Compound	Method	Remark	Energy of formation (E_form) [eV per atom]
a-As–Se (47 at.% As and 53 at.% Se)	ML-r2SCAN+D3	a learned potential made the glass	0.00